Estimates for ideal, clean interfaces

We ran estimated r2SCAN+rVV10 on body-centered cubic lithium(100)/face-centered cubic platinum(100) and found that its work of separation is 4.03 J/m².
We ran estimated r2SCAN+rVV10 on rock-salt ThGe(100)/tetragonal Pd4Se(001) and found that its work of separation is 3.26 J/m².
We ran estimated r2SCAN+rVV10 on cubic Mo3Ga(111)/rhombohedral sodium yttrium sulfide (0001) (remark: this method failed a lab check: work of separation) and found that its work of separation is 1.21 J/m².
When CsCl-type YAg(100)/t-ZrO2(100) is calculated with estimated r2SCAN+rVV10 (remark: this method failed a lab check: work of separation), the work of separation is 2.47 J/m².
When CaF2-type nickel disilicide (111)/rhombohedral NaTmS2(0001) is calculated with estimated r2SCAN+rVV10 (remark: this method failed a lab check: work of separation), the work of separation is 0.67 J/m².
We ran estimated r2SCAN+rVV10 on rhombohedral nickel titanate (0001)/hexagonal cadmium sulfide (0001)B and found that its work of separation is 1.45 J/m².
We ran estimated r2SCAN+rVV10 on tantalum nitride (10-10) [P-62m]/orthorhombic Bi2TeO5(100) (remark: this method failed a lab check: work of separation) and found that its work of separation is 2.66 J/m².
We ran estimated r2SCAN+rVV10 on CaF2-type nickel disilicide (111)/monoclinic Hf2Te(001) and found that its work of separation is 1.45 J/m².
We ran estimated r2SCAN+rVV10 on Fm-3m Ag(100) on I4/mmm TiGa3(101) and found that its work of separation is 2.12 J/m².
We ran estimated r2SCAN+rVV10 on Be(0001) on Si-ended W5Si3(110) (W5Si3 structure) (remark: this method has passed no lab check, and failed one on pairs that react) and found that its work of separation is 2.23 J/m².
We ran estimated r2SCAN+rVV10 on cubic ruthenium aluminide (110)/silica(101) [P41212] (remark: this method failed a lab check: work of separation) and found that its work of separation is 2.36 J/m².
When cubic LaNi2(110)/cubic Sc3InN(110) is calculated with estimated r2SCAN+rVV10, the work of separation is 2.41 J/m².
We ran estimated r2SCAN+rVV10 on cubic LaPt2(110)/antifluorite potassium telluride (110) (remark: this method failed a lab check: work of separation) and found that its work of separation is 0.85 J/m².
We ran estimated r2SCAN+rVV10 on orthorhombic Ta5B6(010)/orthorhombic red lead (100) (remark: this method failed a lab check: work of separation) and found that its work of separation is 2.87 J/m².
We ran estimated r2SCAN+rVV10 on pyrite copper disulfide (110)/cubic magnesium aluminate (110) (remark: this method failed a lab check: work of separation) and found that its work of separation is 1.07 J/m².
We ran estimated r2SCAN+rVV10 on cubic lead telluride (100)/cubic cadmium fluoride (111) and found that its work of separation is 0.45 J/m².